Surrogate-model predictions

formula & space group & system & method & remark & ε(-2/-3) referenced to the valence band edge [eV] \\
\hline
4H-SiC & P63mc & one Sc atom in place of a host C atom adjacent to Au on the C sublattice & surrogate HSE06 & shallow levels aren't counted & 3.07 \\